Machine-learning estimates for possibly hypothetical materials (not first-principles results).

With ML-r2SCAN+rVV10 with HSE06 band edges, we obtain for tetragonal TiAl (101) on cubic BaS (100), coincidence cell 2 (remark: this method failed a lab check) an n-type SBH of 0.24 eV.